Note: every value here is a machine-learned estimate of the named method's result; none was calculated or measured. Some random noise has been added.

The estimated r2SCAN prediction for the interfacial segregation energy of the In-on-Si substitution at the Si(110) face beneath a layer of La (remark: an idealized interface) is about -1.7 eV.
Checked the estimated r2SCAN work of separation (relaxed separated slabs minus the joined interface, per unit area, with the impurity on its preferred side) for Ru(0001) on Zr-terminated CaZrO₃(010) with 4.2 atoms of Al per square nanometre trapped beneath the film (remark: not checked against measurements) and got 2.0 J m⁻².
Result for the Cr–Be complex (Crᵢ–Be_Ti) in tetragonal SrTiO₃ (I4/mcm), estimated HSE06 level, binding energy (positive if they attract) (between neutral defects): 5.35 eV.
Modelling a single Cr interstitial at the interface that Si(111) forms with Os (remark: an idealized interface) with estimated r2SCAN, one finds that the interfacial segregation energy is -2.44 eV.
The estimated HSE06 pairing energy for neutral defects (positive means attraction) for Cr on Ge's site next to O on Ge's site in diamond-cubic Ge (Fd-3m) is about 2.3 eV.
Q: What is the estimated r2SCAN segregation energy (energy change on moving the dopant from inside the semiconductor to its most stable interface site) for Mg on a host lattice site at the Si(111) face beneath a layer of W₅Si₃ (remark: an idealized interface)? A: about -2.8 eV.
In the case of S substituting for Si at the interface of Si(110) with an overlayer of Rh₂Si (remark: an idealized interface), the segregation energy from estimated r2SCAN is -2.3 eV.
Based on estimated r2SCAN, the relaxed separation work (lower of the values for leaving the impurity on the film or on the substrate) for the Sn(100)/V-terminated SrVO₃(001) junction incorporating 0.25 ML of Mg (remark: not checked against measurements) is estimated at 0.6 J m⁻².
As for Cd on the W sublattice next to the Bi-on-W substitution in 1L-WS₂, the pair stabilization energy (energy saved by combining two neutral defects into a neutral complex) with estimated HSE06 comes out at about 1.6 eV.
We consider a single H interstitial trapped by the P4V complex in diamond-cubic Ge (Fd-3m), for which the estimated HSE06 interstitial trapping energy (energy before capture minus energy after, neutral charge states throughout) is 1.97 eV.
Based on estimated HSE06, the binding energy (positive if they attract) (between neutral defects) for a substitutional Cr impurity at the Si site complexed with a substitutional Li impurity at the Si site (Cr_{Si}–Li_{Si}) in zinc-blende Si₀.₅Ge₀.₅ (#216, chemically ordered alloy) is estimated at 0.6 eV.
The best-site segregation energy (interface minus semiconductor interior) that estimated r2SCAN assigns to a single Sc interstitial at the SiGe(110) face beneath a layer of V₃Ge (relaxed from COD 1538974) (remark: an idealized interface) is -2.1 eV.
Applied to the CoAl(110)/ZrSi(111) boundary decorated with an amount of B equivalent to 0.50 ML (remark: this method has passed no lab check, and failed one on pairs that react), estimated r2SCAN+rVV10 gives the interfacial work of separation as 3.9 J m⁻².
The estimated r2SCAN number for the segregation energy (final minus initial energy as the dopant leaves the semiconductor interior for the best interface site) of interstitial Fe at the interface between WSi₂ (MoSi2 type) and Si(001) (remark: an idealized interface) is -2.01 eV.
The stepwise interstitial binding energy obtained with estimated HSE06 for the defect in Si made by adding the Cl interstitial to a single Bi3V defect (remark: all defects neutral) is 1.95 eV.
The short answer is that the estimated r2SCAN dopant segregation energy (positive if the dopant prefers the semiconductor interior to every interface site) for the C₄₉-TiSi₂/Ge(001) interface with an extra Na atom between lattice sites (remark: an idealized interface) is -1.3 eV.
